Learned estimates of DFT results:

[ML-r2SCAN meta-GGA] Y₃CuSnSe₇(101̄0) (space group P6₃, no. 173): adsorption energy of S by r2SCAN = -0.20 eV